Zn2Ga4Se5S3 (space group P21), (110) surface; an ML model of the study of adsorption in HSE06+D4 (starting from r2SCAN+rVV10's structures); HSE06-D4 adsorption energy of CO: -0.51 eV
PtB (space group Cmcm), (010) surface; ML-r²SCAN; E_ad of H using r²SCAN: -0.33 eV
Fe3CoSb8 (space group P-42m), (101) surface; ML-RPBE; RPBE adsorption energy of H: 0.06 eV
B10 La2 Ru1 (space group #55), (010) facet; ML-r²SCAN; E_ad of H using r²SCAN: -1.14 eV
Cu1 Hf4 Ni1 Sb5 Ti5 (space group #160), (112̄0) facet; an ML model of the study of adsorption in HSE06 (starting from r2SCAN's structures); DFT-HSE06 adsorption energy of atomic hydrogen: -1.30 eV
Mg5 Si1 (space group #123), (113) facet; ML-RPBE; RPBE adsorption energy of N: -0.79 eV
Al7 Fe15 Zr3 (space group #225), (110) facet; ML-RPBE; RPBE adsorption energy of H: -0.82 eV
Ge1 O3 Sn1 (space group #62), (001) facet; ML-RPBE; ΔE_OOH* (RPBE): 4.27 eV
Se1 Si2 (space group #65), (100) facet; ML-RPBE; RPBE adsorption energy of H: 0.11 eV
Al1 Cr2 O6 (space group #162), (0001) facet; ML-RPBE; RPBE adsorption energy of O: 3.12 eV
As2 Hf1 La1 (space group #166), (101̄4) facet; ML-RPBE; RPBE adsorption energy of N: 0.33 eV
BaSr2CaAu (space group P4/mmm), (111) surface; ML-RPBE; ΔE_OH* (RPBE): -2.08 eV